Machine-learning estimates, not calculations

According to ML-predicted r2SCAN+rVV10, monoclinic BiVO4(11-1) covered by ZrTe(11-20) (remark: this method failed a lab check: work of separation) has an interfacial work of separation of 1.5 J m⁻².
According to ML-predicted r2SCAN+rVV10, CuS2(100) covered by NbGa3(001) has an interfacial work of separation of 1.6 J m⁻².
At the ML-predicted r2SCAN+rVV10 level, VFeSb(110) covered by NiAl(110) (remark: this method failed a lab check: work of separation) shows an interfacial work of separation of 3.6 J m⁻².
At the ML-predicted r2SCAN+rVV10 level, KPrO2(10-14) covered by SrS(100) shows an interfacial work of separation of 0.4 J m⁻².
At the ML-predicted r2SCAN+rVV10 level, Ca2SiO4(010) covered by ZnSnF6(01-12) shows an interfacial work of separation of 1.3 J m⁻².
According to ML-predicted r2SCAN+rVV10, the Bi(0001)/Nb2C(01−12) interface (remark: this method has passed no lab check, and failed one on pairs that react) has an interfacial work of separation of 1.9 J m⁻².
According to ML-predicted r2SCAN+rVV10, Im-3m Ta(110) on I4/mmm In(101) has an interfacial work of separation of 2.8 J m⁻².
At the ML-predicted r2SCAN+rVV10 level, HfSi(210) covered by TaNi3(001) shows an interfacial work of separation of 3.7 J m⁻².
According to ML-predicted r2SCAN+rVV10, MgAl2Se4(0001) covered by Sb(0001) (remark: this method failed a lab check: work of separation) has an interfacial work of separation of 0.2 J m⁻².
At the ML-predicted r2SCAN+rVV10 level, TbN(100) covered by Pt2Ge(10-10) (remark: this method failed a lab check: work of separation) shows an interfacial work of separation of 2.2 J m⁻².
At the ML-predicted r2SCAN+rVV10 level, HfH2(101) covered by MoP(10-11) shows an interfacial work of separation of 3.2 J m⁻².
According to ML-predicted r2SCAN+rVV10, SrN6(011) covered by CuAl(11-2) (remark: this method failed a lab check: work of separation) has an interfacial work of separation of 0.8 J m⁻².
According to ML-predicted r2SCAN+rVV10, P-43m Cu3VS4(110) on P2/c YTaO4(010) has an interfacial work of separation of 0.6 J m⁻².
According to ML-predicted r2SCAN+rVV10, Ta3Al2C(100) covered by LaPb3(110) has an interfacial work of separation of 2.3 J m⁻².
At the ML-predicted r2SCAN+rVV10 level, AgLaOS(001) covered by Zr3Ge(100) (remark: this method failed a lab check: work of separation) shows an interfacial work of separation of 3.1 J m⁻².
At the ML-predicted r2SCAN+rVV10 level, Ti(10-10) covered by ZrRu(100) shows an interfacial work of separation of 5.7 J m⁻².